The ML-estimated coefficient of thermal conductivity of S$_{3}$Tl$_{2}$ has a value of 0.57 W/(m K).
Answer: the room-temperature ML-estimated thermal conductivity λ of DyMnSn is 1.7 W m⁻¹ K⁻¹.
At 300 K, DyTlP2 has an ML-estimated thermal conductivity of 0.0408 W/(cm K).
Input parameters for Ti4Bi2Pt: ML-estimated heat conductivity = 1.2 W/(m K)
ML-estimated thermal conductivity of Li$_{3}$Mg$_{9}$N$_{7}$ at 300 K: 1.32 W/(m K)
Similarly, the ML-estimated total thermal conductivity of Cd$_{0.28}$Zn$_{0.72}$Te is 4.30 W/m·K.
Panel (b): Gd2.98Pb0.02Fe5O12, room-temperature ML-estimated thermal conductivity 0.041 W/(cm K).
Hi all, just a reminder that the ML-estimated coefficient of thermal conductivity of CoKSb is 5.3 W m⁻¹ K⁻¹.
As$_{2}$GeMg$_{3}$P$_{2}$Sr is described by an ML-estimated thermal conductivity of 2.43 W/(m K).